Estimates, from a fitted model

compound | ML-estimated static dielectric constant
BaTm2S4 | 13
GdTiSbO6 | 20
Rb3YBr6 | 6.2
Fe1.96Mo0.04O3 | 24
La2MnCaO6 [P21/c] | 22
CoTeMo0.75S0.25O6 | 12
LiIn0.5GeB0.5O4 [I-4] | 7.8
BaGa2SiO6 | 11